Estimated by a model fitted to DFT

{"formula": "4H-silicon carbide", "sg": "P63mc", "case": "scandium substitutional on silicon next to a barium substitutional on silicon", "xc": "ML-estimated DFT-HSE06", "binding energy (positive if they attract) (Ba_Si(+1) + Sc_Si(0) → Ba_Si–Sc_Si(+1)) [eV]": 0.71}
{"formula": "polar orthorhombic hafnium oxide", "sg": "Pca21", "case": "molybdenum substitutional on hafnium next to a beryllium substitutional on hafnium", "xc": "surrogate DFT-HSE06", "remark": "shallow levels aren't counted", "transition level below conduction band (-3/-4) [eV]": 0.65}